Ni$_2$O(SO$_4$) (C2/m) (temperature: 300) was studied in ML-DFT-r2SCAN, where its direction-averaged phonon thermal conductivity of the isotopically pure crystal at room temperature from the Boltzmann transport equation with r2SCAN equals 1.59 W/(m K).

Within ML-r²SCAN+rVV10, Cu$_8$In$_7$VSe$_8$S$_8$ (C2) (temp. 300 K) is found to have a lattice thermal conductivity without isotope scattering of 4.6 W/(m K).

K2Te (I212121) (at 300 K) was studied in ML-r²SCAN+rVV10, where its lattice thermal conductivity without isotope scattering equals 1.25 W/(m K).

Within ML-DFT-r2SCAN, InNb$_3$O$_9$ (I4/m) (temp. 300 K) is found to have a lattice thermal conductivity without isotope scattering of 2.16 W/(m K).

AgZnInSe3 (C2221) (temperature: 300) was studied in ML-r²SCAN+rVV10, where its direction-averaged phonon thermal conductivity of the isotopically pure crystal at room temperature from the Boltzmann transport equation with r2SCAN equals 1.18 W/(m K).

Tl$_5$BiS$_4$ (C2/m) was studied in ML-r²SCAN+rVV10, where its direction-averaged phonon thermal conductivity of the isotopically pure crystal at room temperature from the Boltzmann transport equation with r2SCAN equals 0.54 W/(m K).

MgSiGeTe2S3 (Pnma) (at 300 K) was studied in ML-r²SCAN+rVV10, where its lattice thermal conductivity without isotope scattering equals 2.12 W/(m K).

Within ML-DFT-r2SCAN, Cu1 O6 Te1 Zn2 (I4/mmm) (at T = 300 K) is found to have a lattice thermal conductivity without isotope scattering of 4.3 W/(m K).

Within ML-DFT-r2SCAN, Bi$_2$Mg$_3$O$_6$ (C2/m) (temp. 300 K) is found to have a lattice thermal conductivity without isotope scattering of 4.6 W/(m K).

Within ML-DFT-r2SCAN, HfTa(PO$_4$)$_3$ (R3c) (temp. 300 K) is found to have a lattice thermal conductivity without isotope scattering of 1.16 W/(m K).

Within ML-r²SCAN+rVV10, Ba2YInS5 (Cmc21) is found to have a direction-averaged phonon thermal conductivity of the isotopically pure crystal at room temperature from the Boltzmann transport equation with r2SCAN of 2.29 W/(m K).

Within ML-DFT-r2SCAN, HeLu$_2$Hf$_2$O$_7$ (Fd$\bar{3}$m) (temp. 300 K) is found to have a lattice thermal conductivity without isotope scattering of 2.66 W/(m K).

Within ML-DFT-r2SCAN, GaRh$_3$O$_6$ (C2/m) (temperature: 300) is found to have a direction-averaged phonon thermal conductivity of the isotopically pure crystal at room temperature from the Boltzmann transport equation with r2SCAN of 36 W/(m K).

Within ML-r²SCAN+rVV10, Rb$_3$Sr$_2$PaS$_6$ (C2/m) (temp. 300 K) is found to have a lattice thermal conductivity without isotope scattering of 2.55 W/(m K).

C$_{26}$H$_{46}$O$_4$ (P$\bar{1}$) was studied in ML-DFT-r2SCAN, where its direction-averaged phonon thermal conductivity of the isotopically pure crystal at room temperature from the Boltzmann transport equation with r2SCAN equals 1.54 W/(m K).

BaPbOTe (Pnma) (temp. 300 K) was studied in ML-DFT-r2SCAN, where its lattice thermal conductivity without isotope scattering equals 1.04 W/(m K).

MgZn$_2$As$_2$ (Fddd) (temp. 300 K) was studied in ML-r²SCAN+rVV10, where its lattice thermal conductivity without isotope scattering equals 1.66 W/(m K).

Within ML-DFT-r2SCAN, BaMnSc2S5 (Pnnm) (at 300 K) is found to have a lattice thermal conductivity without isotope scattering of 1.95 W/(m K).

Within ML-DFT-r2SCAN, Ba$_2$Ca$_5$Ga$_2$O$_{10}$ (Cmc2$_1$) is found to have a direction-averaged phonon thermal conductivity of the isotopically pure crystal at room temperature from the Boltzmann transport equation with r2SCAN of 2.60 W/(m K).

ScBr2 (C2/m) (at 300 K) was studied in ML-r²SCAN+U+rVV10, where its lattice thermal conductivity without isotope scattering equals 3.4 W/(m K).

Mg$_3$BeS$_4$ (Pmn2$_1$) (temperature: 300) was studied in ML-DFT-r2SCAN, where its direction-averaged phonon thermal conductivity of the isotopically pure crystal at room temperature from the Boltzmann transport equation with r2SCAN equals 17.2 W/(m K).

Ca$_5$B$_4$O$_{10}$F$_2$ (C2/c) (temp. 300 K) was studied in ML-DFT-r2SCAN, where its lattice thermal conductivity without isotope scattering equals 1.36 W/(m K).

CuZn2ScSe4 (I-42m) (at 300 K) was studied in ML-DFT-r2SCAN, where its lattice thermal conductivity without isotope scattering equals 3.9 W/(m K).

Within ML-DFT-r2SCAN, Ba3SbP (Pnma) (temperature: 300) is found to have a direction-averaged phonon thermal conductivity of the isotopically pure crystal at room temperature from the Boltzmann transport equation with r2SCAN of 0.65 W/(m K).